Estimated by a model fitted to DFT

estimated HSE run on GaSb (F-43m), Si migration by the vacancy mechanism, zinc-blende, on Ga's site, paired with a vacancy of Ga, charge +2 finished: migration barrier = 1.99 eV
surrogate HSE run on ceria (CeO2) (Fm-3m), Ga on Ce's site next to interstitial Li finished: pairing energy (positive = bound) for neutral defects = 3.5 eV
ML-HSE run on baddeleyite-type hafnium oxide, defect pair of Hf-site K and the H interstitial (remark: shallow levels aren't counted) finished: charge-state transition level (+/0) referenced to the VBM = 0.82 eV
ML-HSE run on 2H-molybdenum disulfide, defect pair of S-site C and Mo-site Sr (remark: shallow levels aren't counted) finished: charge-state transition level (0/−) referenced to the VBM = 0.65 eV
estimated HSE run on corundum (alumina), defect pair of Al-site Ge and Al-site Mn finished: pairing energy (positive = bound) for Ge_Al⁺ + Mn_Al⁻ ⇌ (Ge_Al-Mn_Al)⁰ = 0.66 eV
ML-estimated HSE run on α-quartz germanium dioxide, Ag interstitial migration, 2+ charge state finished: migration barrier = 0.32 eV
ML-predicted HSE run on cuprite (cuprous oxide), defect pair of the Fe interstitial and the Li interstitial (remark: shallow levels aren't counted) finished: charge-state transition level (2+/+) under the CBM = 1.05 eV
ML-predicted HSE run on GaN (gallium nitride), defect pair of Ga-site B and Ga-site Ta finished: pairing energy (positive = bound) for B_Ga⁰ + Ta_Ga⁰ ⇌ (B_Ga-Ta_Ga)⁰ = 0.34 eV
surrogate HSE run on monoclinic zirconia (P2₁/c), defect pair of O-site S and the Cu interstitial (remark: shallow levels aren't counted) finished: charge-state transition level (+/−) referenced to the VBM = 4.56 eV
estimated HSE run on ZnTe (zinc telluride), defect pair of Zn-site Re and a Te-site vacancy (remark: shallow levels aren't counted) finished: charge-state transition level (3+/2+) referenced to the VBM = 0.27 eV
estimated HSE run on InGaZnO4 (P2/m), Sb on Zn's site next to Sc on In's site, an ordered alloy finished: pairing energy (positive = bound) for Sb_Zn⁺ + Sc_In⁰ ⇌ (Sb_Zn-Sc_In)⁺ = 0.11 eV
ML-estimated r²SCAN run on rhombohedral lithium tantalate, Ge interstitial migration, 2+ charge state finished: migration barrier = 1.55 eV
ML-HSE run on α-beryllium oxide, defect pair of Be-site Zn and the Fe interstitial finished: pairing energy (positive = bound) for Zn_Be⁰ + Feᵢ³⁺ ⇌ (Zn_Be-Feᵢ)³⁺ = 0.13 eV
ML-predicted r²SCAN run on orthorhombic disilicon dinitride oxide, Cl–vacancy pair moving on the N sublattice, 3+ charge state finished: migration barrier = 4.43 eV
estimated HSE run on HfZrO4 (Pc), Ga on O's site next to S on O's site, an ordered alloy finished: pairing energy (positive = bound) for Ga_O³⁻ + S_O⁰ ⇌ (Ga_O-S_O)³⁻ = 0.66 eV
estimated HSE run on CuAu-I ordered In₀.₅Ga₀.₅As (P4̄m2), defect pair of As-site Se and Ga-site Sr, ordered alloy finished: pairing energy (positive = bound) for neutral defects = 1.21 eV
surrogate r²SCAN run on garnet YAG, Hf interstitial migration, 2+ charge state finished: migration barrier = 1.44 eV
surrogate HSE run on bixbyite yttrium oxide, defect pair of Y-site Li and Y-site Mo (remark: shallow levels aren't counted) finished: charge-state transition level (2+/+) referenced to the VBM = 0.61 eV
surrogate HSE run on α-quartz SiO2 (P3221), Nb on Si's site next to interstitial K (remark: shallow levels aren't counted) finished: charge-state transition level (2+/+) referenced to the VBM = 3.5 eV
ML-HSE run on 4H-silicon carbide (P6₃mc), defect pair of C-site Lu and C-site O finished: pairing energy (positive = bound) for neutral defects = 2.14 eV
estimated r²SCAN run on Au (Fm-3m), Mg migration by the vacancy mechanism, fcc, on Au's site, paired with a vacancy of Au finished: migration barrier = 0.62 eV
estimated r²SCAN run on GaP (gallium phosphide), Y interstitial migration, 1+ charge state finished: migration barrier = 1.46 eV
surrogate HSE run on diamond cubic Si (Fd-3m), Pd on Si's site next to Pd on Si's site finished: pairing energy (positive = bound) for Pd_Si⁰ + Pd_Si⁺ ⇌ (Pd_Si-Pd_Si)⁺ = 1.19 eV
surrogate HSE run on 2H-tungsten diselenide, defect pair of W-site La and W-site Sr finished: pairing energy (positive = bound) for La_W⁻ + Sr_W²⁻ ⇌ (La_W-Sr_W)³⁻ = 0.02 eV
ML-predicted HSE run on hexagonal La2O3 (P-3m1), Mg on La's site next to a vacancy of La finished: pairing energy (positive = bound) for Mg_La⁻ + V_La⁻ ⇌ (Mg_La-V_La)²⁻ = 0.44 eV
ML-predicted r²SCAN run on zinc-blende boron arsenide, Mo interstitial migration, 1+ charge state finished: migration barrier = 2.36 eV
ML-HSE run on GaAs (gallium arsenide), defect pair of Ga-site K and Ga-site Mg (remark: shallow levels aren't counted) finished: charge-state transition level (2−/3−) referenced to the VBM = 0.94 eV
estimated r²SCAN run on rhombohedral lanthanum aluminate, Hf interstitial migration, 4+ charge state finished: migration barrier = 2.82 eV
ML-HSE run on zinc-blende ZnS, Y interstitial migration, 1+ charge state finished: migration barrier = 1.11 eV
ML-estimated HSE run on tetragonal strontium titanate, defect pair of O-site Cl and Sr-site Fe (remark: shallow levels aren't counted) finished: charge-state transition level (3+/2+) referenced to the VBM = 0.33 eV
surrogate HSE run on 2H-WS2 (P63/mmc), F on S's site next to O on S's site (remark: shallow levels aren't counted) finished: charge-state transition level (+/0) referenced to the VBM = 0.68 eV
ML-HSE run on ZrSiO₄ (zirconium silicate) (I4₁/amd), defect pair of Zr-site B and Zr-site Ba finished: pairing energy (positive = bound) for B_Zr⁺ + Ba_Zr⁺ ⇌ (B_Zr-Ba_Zr)²⁺ = 1.6 eV